At the ML-r²SCAN level, SiSn2Pb4SeO12 [P2, No. 3] shows a mean phonon frequency of 321 cm-1.
At the ML-r²SCAN level, Ca(OH)F [Pnma, No. 62] shows a mean phonon frequency of 633 cm-1.
At the ML-r²SCAN level, CaZn2O3 [P42/mmc, No. 131] shows a mean phonon frequency of 296 cm-1.
At the ML-r²SCAN level, TmY3Se3S3 [I213, No. 199] shows a mean phonon frequency of 163 cm-1.
According to ML-r2SCAN+rVV10, GeAs2S6 [R3, No. 146] has a mean phonon frequency of 222 cm-1.
At the ML-r2SCAN+U+rVV10 level, Mn5CuO12 [C2/m] shows a mean phonon frequency of 431 cm-1.
At the ML-r²SCAN level, CsZn2(BO3)Br2 [R32, No. 155] shows a mean phonon frequency of 332 cm-1.
According to ML-r²SCAN, Sr9In3O2 [C2/m] has a mean phonon frequency of 116 cm-1.
At the ML-r²SCAN level, MgZn2Se2SF3 [P21, No. 4] shows a mean phonon frequency of 216 cm-1.
At the ML-r²SCAN level, BaAl2SiSe6 [P1, No. 1] shows a mean phonon frequency of 186 cm-1.
According to ML-r2SCAN+rVV10, KBe4P3 [Cmcm, No. 63] has a mean phonon frequency of 359 cm-1.
According to ML-r²SCAN, lanthanum dihydride [Fm-3m, No. 225] has a mean phonon frequency of 628 cm-1.
According to ML-r2SCAN+U, HoMg2ScIn4F12 [Fm-3m] has a mean phonon frequency of 204 cm-1.
At the ML-r²SCAN level, Mg2OF2 [P42/nmc, No. 137] shows a mean phonon frequency of 354 cm-1.
According to ML-r²SCAN, SnAs2O4 [P21/c, No. 14] has a mean phonon frequency of 320 cm-1.
According to ML-r²SCAN, yttrium phosphide [Im-3m, No. 229] has a mean phonon frequency of 197 cm-1.
According to ML-r2SCAN+rVV10, CuCaIn2Te4 [I-4, No. 82] has a mean phonon frequency of 104 cm-1.
At the ML-r²SCAN level, BaCaF4 [P4/mmm] shows a mean phonon frequency of 210 cm-1.
At the ML-r²SCAN level, AgGePtWO8 [Pnma] shows a mean phonon frequency of 378 cm-1.
At the ML-r²SCAN level, K4Ba21Si8Sb2O44 [P-31m] shows a mean phonon frequency of 323 cm-1.
At the ML-r²SCAN level, Sr3La3Sn8Pd4Pt4 [Cmcm, No. 63] shows a mean phonon frequency of 104 cm-1.
At the ML-r²SCAN level, Nb2BO [Cmcm, No. 63] shows a mean phonon frequency of 361 cm-1.
At the ML-r²SCAN level, LaNdAl2O6 [R32, No. 155] shows a mean phonon frequency of 381 cm-1.
At the ML-r²SCAN level, AuNiHgSnS4 [P-31m, No. 162] shows a mean phonon frequency of 179 cm-1.